Estimates, from a fitted model

For each compound: ML-estimated band gap [eV]; ML-estimated Debye characteristic temperature [K]; ML-estimated mean atomic volume [Å³]
I4̄3d Eu₃Li₂Ge₂Se₈: 2.0 205 26
AgBiS1.8Te0.2: 0.8 176 24
Ag₃SBr₀.₂₅I₀.₇₅: 1.0 138 23
Cs₁.₉Rb₀.₁NaGdBr₆: 4.8 142 37
C2/m Sr₁.₅La₀.₅FeSbO₆: 2.1 473 13.0
Rb₀.₈₅Cs₀.₁₅TbTe₂: 2.2 170 38
Ga₁.₉₈Cu₀.₀₂Se₂.₉₅: 2.1 242 25
Pmn21 Na2CdGeS4: 2.9 230 24
TaAs₂O₈: 4.4 362 14.5
Sb2Se2O: 1.3 196 23
Sr₄TiRu₃O₁₂: 0.55 419 12.2
In₀.₈Ni₀.₂TaO₄: 4.2 439 11.8
Eu₂GeTe₀.₁₆Se₃.₈₄: 1.7 195 28
R-3m Mg3V1.8Ru0.2O8: 2.3 603 11.2
Sr0.97Ba0.03AsH3O5: 5.3 361 11.7
K₂SrCuS₄: 1.8 263 25